Approximate values: calculated results with some random noise added.

The short answer is that the approximate DFT (r2SCAN) segregation energy per defect for the (100) twist grain boundary (Σ5) of W decorated with C in interstitial void no. 2 is about -4.00 eV.
The predicted segregation energy per defect for a (11-22) grain boundary in Ru with O in hole 3, using approximate r2SCAN (VASP, on a learned potential's structure, cutoff ev: 450, mesh ang: 32, semicore: True), is -0.22 eV.
The segregation energy per defect for a Σ11(113) grain boundary in Ir with P in hole 1 and H for its tight atom, according to approximate DFT (r2SCAN), is about -1.11 eV.
The segregation energy per defect that approximate DFT (r2SCAN) assigns to a Σ9(221) grain boundary in Cu with O at interstitial site 1 and S at the tight substitutional site is -0.86 eV.
In the approximate r2SCAN (Ansatz, on a learned potential's structure, grain ang: 15, mesh ang: 24, relaxed ang: 10) description of a Σ9(114) grain boundary in W (structure 2) with Cl at both interstitial site 2 and the spacious substitutional site, the segregation energy per defect is about -2.74 eV.
For the Cu Σ5(210) grain boundary with substitutional S at the tight site in a 2-fold supercell, approximate DFT (r2SCAN) gives the segregation energy per defect as -1.42 eV.
System: a Σ27(115) copper grain boundary with oxygen occupying interstice 1; functional: approximate DFT (r2SCAN); segregation energy per defect: about -0.7 eV.
